Formula	Symmetry	Functional	Remark	Highest optical phonon frequency at Γ [1/cm]
samarium strontium iridium oxide (Sm$_2$SrIrO$_6$)	P2$_1$/c	ML-PBEsol+U	without LO-TO splitting	658
SiSb$_4$S$_8$	F$\bar{4}$3m	ML-DFT-r2SCAN	without LO-TO splitting	444
ScIn$_3$Te$_3$Se$_{12}$	P$\bar{4}$m2	ML-r²SCAN+rVV10	without LO-TO splitting	254
Pb$_3$Sb$_2$Te$_6$	Cmcm	ML-r²SCAN+rVV10	without LO-TO splitting	150
Pr$_5$Bi$_2$O$_{10}$Cl	C2/m	ML-DFT-r2SCAN	without LO-TO splitting	636
LiAlSeS	Cc	ML-DFT-r2SCAN	without LO-TO splitting	448
LiCrAs$_2$O$_7$	C2	ML-r²SCAN+U	without LO-TO splitting	947
HfTi2Ge3S4O8	Pm	ML-PBE0	without LO-TO splitting	883
RbKPdTeO$_5$	P$\bar{1}$	ML-DFT-r2SCAN	without LO-TO splitting	699
Lu$_2$GaAl$_4$HfO$_{12}$	Pm	ML-DFT-HSE06	without LO-TO splitting	775
SbBiS3	Pnma	ML-HSE06+D3	without LO-TO splitting	324
K$_2$AlSn(PO$_4$)$_3$	Cc	ML-PBE0	without LO-TO splitting	1236